Properties predicted by machine learning.

We ran an ML model of the study of adsorption in HSE06 (starting from r2SCAN's structures) on the (001) surface plane of CuNi2Ho [No. 59] and found that its adsorption energy of CO by HSE06 is -1.77 eV.

When the (001) surface plane of Cu2MgCa4Sr2P6 [No. 15] is calculated with ML-r²SCAN, the adsorption energy of F by r2SCAN is -1.87 eV.

We ran an ML model of the study of adsorption in HSE06+D4 (starting from r2SCAN's structures) on the (10-10) surface plane of Mg2SnHf3 [No. 194] and found that its adsorption energy of OH by HSE06+D4 is -2.36 eV.

We ran ML-r²SCAN on the (114) surface plane of BiZr2Sc2As [No. 107] and found that its adsorption energy of H by r2SCAN is -1.28 eV.